- Ca2 Co4 Ga2 Sr1 (#12): ML-r2SCAN unscreened Drude plasma frequency ħω_p 3.29 eV
- LaCo2Al2 (I4/mmm): ML-r2SCAN unscreened Drude plasma frequency ħω_p 2.90 eV
- Ag2CuSiS4 (I-4): ML-r2SCAN unscreened Drude plasma frequency ħω_p 1.88 eV
- Hf1 P4 Y1 Zr2 (#160): ML-r2SCAN unscreened Drude plasma frequency ħω_p 4.55 eV
- Cu2 Pr1 Si2 (#164): ML-r2SCAN unscreened Drude plasma frequency ħω_p 5.10 eV
- Zr3Co4In7 (Ccc2): ML-r2SCAN unscreened Drude plasma frequency ħω_p 1.96 eV
- Bi1 Nb6 Sb1 (#200): ML-r2SCAN unscreened Drude plasma frequency ħω_p 2.11 eV
- Ca1 Ir1 Mn1 Zn1 (#164): ML-r2SCAN unscreened Drude plasma frequency ħω_p 3.37 eV
- Cu2 O5 Sn8 Te5 (#139): ML-r2SCAN+rVV10 unscreened Drude plasma frequency ħω_p 2.17 eV
- Ag1 Cu2 Ga1 (#225): ML-r2SCAN unscreened Drude plasma frequency ħω_p 9.05 eV
- Ga1 Nb4 (#87): ML-r2SCAN unscreened Drude plasma frequency ħω_p 4.34 eV
- Ta3Nb3Fe2Si7Ge2 (C2/m): ML-r2SCAN unscreened Drude plasma frequency ħω_p 2.35 eV
- Ba6Mg3In3Pd4 (R-3m): ML-r2SCAN unscreened Drude plasma frequency ħω_p 2.18 eV
- Au3 Co2 Y4 (#12): ML-r2SCAN unscreened Drude plasma frequency ħω_p 2.57 eV
- Au5 Hf4 Y1 (#123): ML-r2SCAN unscreened Drude plasma frequency ħω_p 4.73 eV
- Ti2AuAl3 (P63/mmc): ML-r2SCAN+rVV10 unscreened Drude plasma frequency ħω_p 2.87 eV
- Ca2Pd4GeSi (Amm2): ML-r2SCAN unscreened Drude plasma frequency ħω_p 4.38 eV
- Mg27In10Ag11Au4 (Pmm2): ML-r2SCAN unscreened Drude plasma frequency ħω_p 5.14 eV
- Sr2Pt3PdSb4 (P-4m2): ML-r2SCAN unscreened Drude plasma frequency ħω_p 4.11 eV
- Ga2 Gd1 Pt1 Tb1 (#44): ML-r2SCAN unscreened Drude plasma frequency ħω_p 3.33 eV
- Ga5 Hf1 Pd3 Ru1 Ti1 (#1): ML-r2SCAN unscreened Drude plasma frequency ħω_p 2.96 eV
- Cu2 Gd1 O4 (#227): ML-r2SCAN+U unscreened Drude plasma frequency ħω_p 1.62 eV
- Co2 Ge4 La1 (#62): ML-r2SCAN unscreened Drude plasma frequency ħω_p 2.58 eV
- Li2 Pt3 Si1 (#166): ML-r2SCAN unscreened Drude plasma frequency ħω_p 4.53 eV
- Au1 Cu4 Ti5 (#123): ML-r2SCAN unscreened Drude plasma frequency ħω_p 4.66 eV
- Ca2 Cu1 Ga3 (#194): ML-r2SCAN unscreened Drude plasma frequency ħω_p 3.75 eV
- Ag1 Ni3 Se2 Te6 Y4 (#6): ML-r2SCAN+rVV10 unscreened Drude plasma frequency ħω_p 1.69 eV
- Ba2 Cu1 Sb3 (#69): ML-r2SCAN+rVV10 unscreened Drude plasma frequency ħω_p 2.42 eV
- Ac1 Mn4 Ru1 (#51): ML-r2SCAN unscreened Drude plasma frequency ħω_p 2.28 eV
- Tl2IrAl3 (P63/mmc): ML-r2SCAN unscreened Drude plasma frequency ħω_p 4.37 eV
- Ca3 Ir2 La1 Pt1 Y2 (#8): ML-r2SCAN unscreened Drude plasma frequency ħω_p 2.34 eV
- La2 Pd3 Sc1 Sn4 (#115): ML-r2SCAN unscreened Drude plasma frequency ħω_p 3.40 eV